Surrogate-model predictions

nickel(111) on top of scheelite-type calcium tungstate (001) by ML-estimated r2SCAN+rVV10 (remark: this method failed a lab check: a work of adhesion's change between two substrates) -> work of separation 0.92 J/m²
trigonal hafnium diselenide (0001)/orthorhombic barium hydride (100) interface by ML-estimated r2SCAN+rVV10 -> work of separation 0.41 J/m²
L21 Co2FeAl(110)/cubic ScPt3(111) interface by ML-estimated r2SCAN+rVV10 -> work of separation 3.9 J/m²
cubic magnesium germanide (111)/monoclinic Ga4GeO8(20-1) interface by ML-estimated r2SCAN+rVV10 -> work of separation 0.99 J/m²
trigonal BaMg2Sb2(0001)/cubic aluminum arsenide (111)A interface by ML-estimated r2SCAN+rVV10 -> work of separation 1.02 J/m²
tetragonal Ta4N5(100)/cubic iridium(111) interface by ML-estimated r2SCAN+rVV10 -> work of separation 3.8 J/m²
Li(110) on C(111) (diamond structure) by ML-estimated r2SCAN+rVV10 (remark: this method failed its lab check) -> work of separation 1.45 J/m²
hexagonal Pd2Ge(10-10)/monoclinic hafnium oxide (10-1) interface by ML-estimated r2SCAN+rVV10 (remark: this method failed a lab check: work of separation) -> work of separation 1.38 J/m²
fcc copper(100)/tetragonal BST50(110) [perovskite (100)] interface by ML-estimated r2SCAN+rVV10 (remark: this method failed a lab check: work of separation) -> work of separation 1.42 J/m²
orthorhombic indium phosphate (011)/rhombohedral gallium oxide (01-12) interface by ML-estimated r2SCAN+rVV10 -> work of separation 1.32 J/m²
hexagonal tungsten carbide (10-11)/orthorhombic Ba2ZnSb2(010) interface by ML-estimated r2SCAN+rVV10 (remark: this method failed a lab check: work of separation) -> work of separation 1.35 J/m²
cubic zinc ferrite (110)/tetragonal lanthanum oxyfluoride (100) interface by ML-estimated r2SCAN+rVV10 -> work of separation 1.37 J/m²
rock-salt sodium iodide (100)/tetragonal Ba2OTe(001) interface by ML-estimated r2SCAN+rVV10 -> work of separation 0.23 J/m²
fcc palladium(111)/fluorite calcium fluoride (110) interface by ML-estimated r2SCAN+rVV10 (remark: this method failed a lab check: work of separation) -> work of separation 0.58 J/m²
R-3 Ba2BiSbO6(01-12) on I-42d MgSiAs2(001) by ML-estimated r2SCAN+rVV10 -> work of separation 1.39 J/m²
P4/nmm HfSiS(001) on Pnma GeS(001) by ML-estimated r2SCAN+rVV10 (remark: this method failed a lab check: work of separation) -> work of separation 0.47 J/m²